Surrogate-model predictions

Compound	Symmetry	Case	Method	Remark	Result
ordered Hf0.5Zr0.5O2	Pc, monoclinic	Mg_Hf–Cd_Zr, ordered alloy phase	ML-predicted DFT-HSE06	shallow levels aren't counted	(−2/−1) charge transition level above the VBM 1.33 eV
wurtzite AlN	P63mc	Cl on N's site next to a vacancy of Al	estimated DFT-HSE06	-	binding energy ((Cl_N–V_Al)^{-2} formed from Cl_N^{+1} + V_Al^{-3}, energy released on pairing) 3.92 eV
alpha-alumina	R-3c, rhombohedral	O_i–Na_Al	ML-estimated DFT-HSE06	shallow levels aren't counted	(−1/0) charge transition level below the CBM 6.48 eV
zinc-blende indium phosphide	F-43m, cubic	C_i–As_P	ML-estimated DFT-HSE06	shallow levels aren't counted	acceptor ionization energy (−1/0) 1.29 eV
4H-SiC	P63mc	Se on C's site next to interstitial Cl	ML-predicted DFT-HSE06	shallow levels aren't counted	(0/+1) charge transition level above the VBM 2.8 eV
diamond cubic silicon	Fd-3m, cubic	Na_i–Zn_Si	surrogate DFT-HSE06	-	binding energy ((Zn_Si–Na_i)^{-1} formed from Zn_Si^{-2} + Na_i^{+1}, energy released on pairing) 1.12 eV
2H-tungsten disulfide	-	V_S–Te_S	ML-DFT-HSE06	-	binding energy (Fermi level at the valence band maximum, energy released on pairing) 0.23 eV
hafnium oxide	Pca21, orthorhombic	Sr_Hf–As_O	ML-DFT-HSE06	-	binding energy (Fermi level in the middle of the gap, energy released on pairing) -0.21 eV
rutile (titanium dioxide)	-	C_i–Y_Ti	estimated DFT-HSE06	shallow levels aren't counted	(+1/+3) charge transition level above the VBM 2.25 eV
wurtzite gallium nitride	P63mc, hexagonal	Hf_Ga–As_N	ML-predicted DFT-HSE06	-	binding energy (neutral defects, energy released on pairing) -0.17 eV
baddeleyite (zirconia)	-	Ti_Zr–Be_Zr	surrogate DFT-HSE06	shallow levels aren't counted	(+2/+3) charge transition level below the CBM 5.06 eV
cuprite cuprous oxide	-	F_O–Ba_Cu	estimated DFT-HSE06	shallow levels aren't counted	(+1/+2) charge transition level above the VBM 0.24 eV
2H-MoS2	P63/mmc	La on Mo's site next to interstitial H	ML-estimated DFT-HSE06	-	binding energy ((La_Mo–H_i)^{0} formed from La_Mo^{-1} + H_i^{+1}, energy released on pairing) 0.89 eV
monoclinic gallium oxide	-	In_Ga–B_Ga	ML-estimated DFT-HSE06	-	binding energy (neutral defects, energy released on pairing) 0.16 eV
zinc-blende gallium antimonide	-	Cr_i–P_Sb	ML-predicted DFT-HSE06	-	binding energy (Fermi level at the valence band maximum, energy released on pairing) 0.16 eV
rhombohedral yttrium oxyfluoride	-	Si_i diffusion, q = +4	estimated DFT-r2SCAN	-	migration barrier 2.23 eV
rhombohedral perovskite lanthanum aluminate	-	H_i–As_La	estimated DFT-HSE06	-	binding energy ((As_La–H_i)^{-1} formed from As_La^{-2} + H_i^{+1}, energy released on pairing) 1.75 eV
zinc-blende GaP	F-43m	Be on Ga's site next to interstitial Mn	ML-estimated DFT-HSE06	shallow levels aren't counted	acceptor ionization energy (−1/0) 1.75 eV
disilicon dinitride oxide	Cmc21, orthorhombic	Be_i–P_N	ML-predicted DFT-HSE06	shallow levels aren't counted	(0/+2) charge transition level above the VBM 3.59 eV
ZnSe	F-43m	Pt migration by the interstitial mechanism, zinc-blende, charge +1	surrogate DFT-r2SCAN	-	migration barrier 0.37 eV
zinc-blende ZnS	-	H_i–N_S	surrogate DFT-HSE06	-	binding energy ((N_S–H_i)^{0} formed from N_S^{-1} + H_i^{+1}, energy released on pairing) 2.14 eV
BN	F-43m	Sn on B's site next to interstitial Cu	ML-DFT-HSE06	-	binding energy ((Sn_B–Cu_i)^{0} formed from Sn_B^{+1} + Cu_i^{-1}, energy released on pairing) 2.18 eV
diamond (carbon)	-	Se_C–Mg_C	ML-predicted DFT-HSE06	shallow levels aren't counted	(0/+1) charge transition level above the VBM 1.6 eV
Y2O3	Ia-3	W migration by the vacancy mechanism, bixbyite, on Y's site, paired with a vacancy of Y, charge 0	surrogate DFT-r2SCAN	-	migration barrier 3.4 eV